Machine-learning estimates, not calculations

Q: What does estimated r2SCAN+rVV10 give for a Pm-3m YbHg(110)/Pm-3m MgAg(100) stack?
A: The work per unit area to separate the interface into two free surfaces is 1.84 J m⁻².

Q: What does estimated r2SCAN+rVV10 give for a Cmcm Ca3VN3(001)/P3121 beryllium fluoride (10-11) stack?
A: The work per unit area to separate the interface into two free surfaces is 1.34 J m⁻².

Q: What does estimated r2SCAN+rVV10 give for a P4/mbm Hf3Si2(100)/Cmce Ta3I7(001) stack (remark: this method failed a lab check: work of separation)?
A: The work per unit area to separate the interface into two free surfaces is 0.98 J m⁻².

Q: What does estimated r2SCAN+rVV10 give for an I4/mcm pentavanadium trisilicide (101)/I4/mcm Ir3Si(101) stack?
A: The work per unit area to separate the interface into two free surfaces is 5.13 J m⁻².

Task: estimate the estimated r2SCAN+rVV10 result for a P63/mmc cobalt(10-10)/Cmcm nickel monoboride (010) stack.
Answer: work per unit area to separate the interface into two free surfaces 3.53 J m⁻²

Q: What does estimated r2SCAN+rVV10 give for an I4/mmm Sr2ZnN2(001)/Fm-3m manganese selenide (100) stack?
A: The work per unit area to separate the interface into two free surfaces is 1.36 J m⁻².

Q: What does estimated r2SCAN+rVV10 give for a Fm-3m nickel disilicide (110)/Cmcm La3TaO7(001) stack (remark: this method failed a lab check: work of separation)?
A: The work per unit area to separate the interface into two free surfaces is 1.27 J m⁻².

Task: estimate the estimated r2SCAN+rVV10 result for a P4/nmm bismuth oxybromide (001)/I-4 CZTS(100) stack.
Answer: work per unit area to separate the interface into two free surfaces 0.21 J m⁻²

Q: What does estimated r2SCAN+rVV10 give for P63/mmc WSe2(0001) on Fm-3m CaO(100)?
A: The work per unit area to separate the interface into two free surfaces is 0.4 J m⁻².

Q: What does estimated r2SCAN+rVV10 give for a P4/mmm Ba2Nb5O9(001)/Fd-3m zinc chromite (100) stack (remark: this method failed a lab check: work of separation)?
A: The work per unit area to separate the interface into two free surfaces is 2.21 J m⁻².

Q: What does estimated r2SCAN+rVV10 give for a P6/mmm LaCu2(10-11)/P4/nmm strontium hydride bromide (001) stack (remark: this method failed a lab check: work of separation)?
A: The work per unit area to separate the interface into two free surfaces is 0.33 J m⁻².

Q: What does estimated r2SCAN+rVV10 give for a Fm-3m platinum(111)/Fm-3m lead selenide (110) stack (remark: this method failed a lab check: work of separation)?
A: The work per unit area to separate the interface into two free surfaces is 1.64 J m⁻².

Task: estimate the estimated r2SCAN+rVV10 result for a Fm-3m tantalum carbide (100)/Fm-3m lanthanum(111) stack.
Answer: work per unit area to separate the interface into two free surfaces 2.54 J m⁻²

Task: estimate the estimated r2SCAN+rVV10 result for an Imm2 copper germanium telluride (101)/Cmcm Hf3AlN(001) stack.
Answer: work per unit area to separate the interface into two free surfaces 2.17 J m⁻²

Q: What does estimated r2SCAN+rVV10 give for Fm-3m InTe(111) on P42/mnm IrO2(100)?
A: The work per unit area to separate the interface into two free surfaces is 1.91 J m⁻².

Q: What does estimated r2SCAN+rVV10 give for a Pnma hafnium monosilicide (001)/Fm-3m rubidium hexachloroplumbate (110) stack (remark: this method failed a lab check: work of separation)?
A: The work per unit area to separate the interface into two free surfaces is 1.59 J m⁻².

Task: estimate the estimated r2SCAN+rVV10 result for a P-62m tantalum nitride (10-10)/I4/mcm Zr2Ni(110) stack.
Answer: work per unit area to separate the interface into two free surfaces 4.95 J m⁻²

Task: estimate the estimated r2SCAN+rVV10 result for a Pm-3m TiRu(100)/Pnnm platinum dioxide (100) stack (remark: this method failed a lab check: work of separation).
Answer: work per unit area to separate the interface into two free surfaces 6.25 J m⁻²

Task: estimate the estimated r2SCAN+rVV10 result for a Pm-3m TmMg(100)/Fm-3m palladium(111) stack.
Answer: work per unit area to separate the interface into two free surfaces 4.51 J m⁻²

Task: estimate the estimated r2SCAN+rVV10 result for Fm-3m Au(110) on Pm-3m TbHg(110).
Answer: work per unit area to separate the interface into two free surfaces 2.86 J m⁻²

Q: What does estimated r2SCAN+rVV10 give for a Pm-3m HoHg(110)/P-31m lead metaantimonate (11-20) stack (remark: this method failed a lab check: work of separation)?
A: The work per unit area to separate the interface into two free surfaces is 3.56 J m⁻².

Task: estimate the estimated r2SCAN+rVV10 result for a C2/m cobalt monogermanide (100)/I4/mcm ditantalum silicide (211) stack.
Answer: work per unit area to separate the interface into two free surfaces 3.86 J m⁻²

Task: estimate the estimated r2SCAN+rVV10 result for F-43m ZnS(110) on P21/m ZrS3(001).
Answer: work per unit area to separate the interface into two free surfaces 0.29 J m⁻²

Q: What does estimated r2SCAN+rVV10 give for Fd-3m Fe3O4(110) on P-4m2 InGaP2(112) [zincblende (110)] (remark: this method failed a lab check: work of separation)?
A: The work per unit area to separate the interface into two free surfaces is 1.12 J m⁻².

Q: What does estimated r2SCAN+rVV10 give for F-43m InP(110) on Fm-3m NaI(100)?
A: The work per unit area to separate the interface into two free surfaces is 0.22 J m⁻².

Q: What does estimated r2SCAN+rVV10 give for an I4/mmm Mn2Au(001)/Pm-3m LiTl(111) stack?
A: The work per unit area to separate the interface into two free surfaces is 1.99 J m⁻².

Q: What does estimated r2SCAN+rVV10 give for Fm-3m LaTe(100) on P63/mmc Tb(0001)?
A: The work per unit area to separate the interface into two free surfaces is 1.29 J m⁻².

Q: What does estimated r2SCAN+rVV10 give for Cu3Au(111) bonded to SnO2-terminated barium stannate (001) (remark: this method failed a lab check: a work of adhesion's change between two substrates)?
A: The reversible work per unit area to separate the interface into two free surfaces is 1.44 J m⁻².

Q: What does estimated r2SCAN+rVV10 give for a Fm-3m gadolinium antimonide (100)/P6/mmm NdGa2(10-11) stack?
A: The work per unit area to separate the interface into two free surfaces is 1.51 J m⁻².

Q: What does estimated r2SCAN+rVV10 give for a P4/mmm SrNb4O6(001)/I4/mcm ditantalum boride (211) stack?
A: The work per unit area to separate the interface into two free surfaces is 2.09 J m⁻².

Task: estimate the estimated r2SCAN+rVV10 result for an I4/mcm Mo5Ge3(100)/P4/nmm zirconium silicon sulfide (001) stack.
Answer: work per unit area to separate the interface into two free surfaces 1.26 J m⁻²

Q: What does estimated r2SCAN+rVV10 give for a R-3m RbLuSe2(10-14)/Cmc21 Zn2PN3(100) stack?
A: The work per unit area to separate the interface into two free surfaces is 0.78 J m⁻².